Surrogate-model predictions

Cu(110) on MoP2(111) by estimated r²SCAN+rVV10 → ideal work of separation 2.67 J/m^2
Ca(001)/CaMoO4(112) interface by estimated r²SCAN+rVV10 (remark: this method failed a lab check: a work of adhesion's change between two substrates) → ideal work of separation 1.59 J/m^2
I4/mmm Mn2Au(001) on I4/mmm TiAl3(112) by estimated r²SCAN+rVV10 → ideal work of separation 3.04 J/m^2
Cmcm HfSi2(021) on I4/mmm HfH2(101) by estimated r²SCAN+rVV10 → ideal work of separation 2.22 J/m^2
RuAl(100) on Ti3AlC(100) by estimated r²SCAN+rVV10 → ideal work of separation 7.22 J/m^2
B6As(0001) on WSe2(0001) by estimated r²SCAN+rVV10 → ideal work of separation 0.55 J/m^2
Fm-3m Pt(111) on R-3m KHoS2(10-14) by estimated r²SCAN+rVV10 (remark: this method failed a lab check: work of separation) → ideal work of separation 1.48 J/m^2
RhSi(110) on Pt(110) by estimated r²SCAN+rVV10 → ideal work of separation 4.35 J/m^2
PbS(100) on SrHfO3(010) by estimated r²SCAN+rVV10 → ideal work of separation 1.36 J/m^2
TbZn(110) on TbVO4(110) by estimated r²SCAN+rVV10 (remark: this method failed a lab check: work of separation) → ideal work of separation 1.69 J/m^2
Nb3Sn(110) on B6P(10-11) by estimated r²SCAN+rVV10 (remark: this method failed a lab check: work of separation) → ideal work of separation 5.68 J/m^2
CoPt(100) on Nb3Te(111) by estimated r²SCAN+rVV10 → ideal work of separation 4.87 J/m^2
Pnnm FeP2(010) on P-3m1 MgO2H2(0001) by estimated r²SCAN+rVV10 → ideal work of separation 0.29 J/m^2
InOF(100) on TlInSe2(110) by estimated r²SCAN+rVV10 → ideal work of separation 1.52 J/m^2
InS(010) on PbTi3O7(101) by estimated r²SCAN+rVV10 → ideal work of separation 0.86 J/m^2
I4/mmm Mn2Au(001) on Pnma MoGe2(101) by estimated r²SCAN+rVV10 → ideal work of separation 3.23 J/m^2
HfIr3(110) on B13C2(0001) by estimated r²SCAN+rVV10 → ideal work of separation 4.71 J/m^2
R-3m Sb(0001) on P-6m2 ZrTe(11-20) by estimated r²SCAN+rVV10 → ideal work of separation 0.86 J/m^2
La3TaO7(100) on CaMoO4(001) by estimated r²SCAN+rVV10 → ideal work of separation 0.68 J/m^2
TaRu(101) on NiF2(100) by estimated r²SCAN+rVV10 (remark: this method failed a lab check: work of separation) → ideal work of separation 2.15 J/m^2
Ti2O(01-11) on CoGe2(110) by estimated r²SCAN+rVV10 → ideal work of separation 3.34 J/m^2
P6/mmm LaGa2(10-11) on P-3m1 Cs2PtC2(10-10) by estimated r²SCAN+rVV10 (remark: this method failed a lab check: work of separation) → ideal work of separation 0.45 J/m^2
LaPb3(111) on β-W(111) by estimated r²SCAN+rVV10 → ideal work of separation 3.21 J/m^2
Ca(111)/LiYF4(101) interface by estimated r²SCAN+rVV10 (remark: this method failed a lab check: a work of adhesion's change between two substrates) → ideal work of separation 0.61 J/m^2